Estimated by a model fitted to DFT

surrogate HSE06 predicts that Ti migration by the interstitial mechanism in InGaZnO4 (space group P2/m) (ordered crystalline, charge +1) has a migration barrier of 1.06 eV. ML-predicted HSE06 predicts that the v_Ga–v_Ga pair in wurtzite GaN (space group P63mc) (remark: shallow levels aren't counted) has a (-4/-3) CTL above the VBM of 2.67 eV. ML-HSE06 predicts that Ca on Al's site next to W on Al's site in wurtzite AlN (space group P63mc) (remark: shallow levels aren't counted) has a (0/+1) CTL above the VBM of 3 eV. ML-HSE06 predicts that the Mg_Sn–Mg_Sn pair in rutile SnO2 has a binding energy E_b for E_F at the VBM (positive if bound) of 1.01 eV. ML-HSE06 predicts that the Hf_i–O_Zr pair in ordered Hf0.5Zr0.5O2 (space group Pc) (ordered alloy phase) (remark: shallow levels aren't counted) has a (+3/+4) CTL above the VBM of 2.17 eV. estimated HSE06 predicts that the Zr_Hf–Sn_Si pair in Hf1 O4 Si1 (space group I41/amd) (remark: shallow levels aren't counted) has a (-2/0) CTL above the VBM of 5.6 eV. surrogate HSE06 gives the Te_i–Zn_Cd pair in sphalerite-type CdTe a binding energy E_b for (Zn_Cd-Te_i)[0] from Zn_Cd[0] + Te_i[0] (positive if bound) of 0.24 eV. ML-predicted HSE06 gives interstitial Be next to interstitial Ni in diamond cubic Si (space group Fd-3m) (remark: shallow levels aren't counted) a (0/+2) CTL above the VBM of 0.41 eV.